Machine-learned estimates follow: all values approximate what the named method would give, and none is a calculation or measurement. Some random noise has been added.

When an interstitial Al atom held at a single Sb2V defect in germanium is treated with ML-estimated HSE06, the neutral-interstitial binding energy is 4.81 eV.
The table lists the ML-estimated r2SCAN+rVV10 relaxed work of adhesion for tungsten carbide-type TaN(10-10) coated with CoAl(110), with Si at a dose of 4.0e14 cm^-2 at the boundary (remark: this method has passed no lab check, and failed one on pairs that react) as 1.3 J/m2.
For a layer of Ag(001) on a substrate of MgF2(100) (rutile structure) with 6.0e14 atoms/cm² of Cl sandwiched between them (remark: not checked against measurements), we find the ML-estimated r2SCAN work of separation (relaxed separated slabs minus the joined interface, per unit area, with the impurity on its preferred side) to be 0.27 J/m2.
We consider the 1NN complex of Bi substituting for Te with B at an interstitial site in ZnTe (F-43m), for which the ML-estimated HSE06 defect binding energy (pair and separate parts all uncharged, positive means bound) is 2.3 eV.
ML-estimated r2SCAN puts the segregation energy (energy change on moving the dopant from inside the semiconductor to its most stable interface site) for the Mn interstitial at the interface of CaGe (CrB type) on Ge(110) (remark: an idealized interface) at -1.18 eV.
Here the energy of segregation (dopant at the optimal interface site minus dopant in the semiconductor) for the Zn interstitial at the SiGe(110) face beneath a layer of Rh2P (relaxed from COD 1539071) (remark: an idealized interface) is given by ML-estimated r2SCAN as -2.87 eV.
If ML-estimated HSE06 is used for the 1NN complex of an interstitial Nb atom with a single Nb interstitial in polar orthorhombic HfO2, the resulting neutral binding energy (referenced to the two isolated neutral defects, positive if pairing is favoured) is 1.28 eV.
Modelling the first-neighbour pair formed by vanadium substituting for Al and Zn at an interstitial site in wurtzite AlN with ML-estimated HSE06, one finds that the neutral complex binding energy is 0.5 eV.
The short answer is that the ML-estimated r2SCAN best-site segregation energy (interface minus semiconductor interior) for a single B interstitial at the plane of contact between Mo3Si and Si(110) (remark: an idealized interface) is -3.6 eV.
With the ML-estimated HSE06 functional, the association energy (energy released on pairing, with all species neutral) for a single Mo atom replacing B and Cr substituting for B side by side in BN (F-43m) works out to about 1.02 eV.
Within ML-estimated r2SCAN, the relaxed adhesion energy (work per area to split the interface, minimized over which surface keeps the impurity) for Ag(001) bonded to CuAl2-type Ta2B(101) with a sheet density of 9.9e14 P atoms per cm² in between (remark: not checked against measurements) comes to about 0.9 J/m2.
[ML-estimated HSE06] The pair dissociation energy (energy needed to split the neutral pair into isolated neutral defects) for the first-neighbour pair formed by Be substituting for B and the As_B substitutional defect in BN (P63/mmc) is 4.4 eV.
